Estimated by a model fitted to DFT

ZrO2 [P42/nmc], Au atom at an interstitial site with charge -1, tetragonal by estimated r2SCAN => migration enthalpy 1.35 eV
LaAlO3, interstitial Ni atoms with charge 0, rhombohedral by ML-r2SCAN => migration energy 1.23 eV
MoS2 [P63/mmc], diffusing P interstitials, q = +1, bulk 2H by surrogate r2SCAN => migration barrier 0.93 eV
CaF2 [Fm-3m], Re migration by the interstitial mechanism, fluorite-type, charge +2 by ML-r2SCAN => migration barrier 2.39 eV
C, Mo substituting C and migrating via a C vacancy with charge 0, diamond-cubic by ML-predicted r2SCAN => migration barrier 8.64 eV
Y3Al5O12 [Ia-3d], As migration by the vacancy mechanism, garnet, on O's site, paired with a vacancy of O, charge +1 by ML-r2SCAN => activation energy for migration 2.56 eV
GaN, Ti on interstitial sites [+4], wurtzite by estimated HSE06 => hopping barrier for long-range diffusion 1.84 eV
SnO [P4/nmm], Ta(i), q = +5, tetragonal by surrogate HSE06 => hopping barrier for long-range diffusion 1.37 eV